These calculated values have been blurred a little, so none is exact.

In the approximate hybrid DFT (HSE06) description of H_i at the InAs/GaSb(001) heterointerface (1.33×10¹⁴ per cm²), the segregation energy (from the interior of GaSb) is about 0.0 eV.
The partition energy (inside Si less inside Si0.75Ge0.25) that approximate hybrid DFT (HSE06) assigns to Te substituting for Ge or Si at the Si/Si0.75Ge0.25(001) interface (1.66×10¹⁴ per cm²) (remark: the alloy is an ordered stand-in) is -0.2 eV.
The predicted electron barrier from the first layer into the second for the In0.0625Al0.5Ga0.4375As/InAlP (In fraction 0.4375) interface grown on GaAs(110), using approximate HSE06 with spin–orbit coupling, is about -0.33 eV.
With the approximate DFT (r2SCAN) functional, the binding energy (positive if they attract) (Si_Ga(+1) + Te_As(+1) → Si_Ga–Te_As(+2)) for Si on Ga's site next to Te on As's site in zinc-blende GaAs (F-43m) works out to -0.25 eV.
Based on approximate r2SCAN+rVV10 with HSE06 band edges, the hole barrier from the lower sheet into the upper for 1L-WSe2/1L-TiNBr (remark: unreliable, as it has next to no gap; this method failed a lab check: barrier for holes) is estimated at -1.22 eV.
For an oxygen interstitial (O_i) in cubic yttrium sesquioxide, the transition level above valence band (+2/+1) expected from approximate DFT (r2SCAN) is -0.55 eV.
Based on approximate hybrid DFT (HSE06), the binding energy (positive if they attract) (between neutral defects) for a silicon–nitrogen defect pair (Si_Al–N_O) in rhombohedral perovskite lanthanum aluminium oxide is estimated at about 3.85 eV.
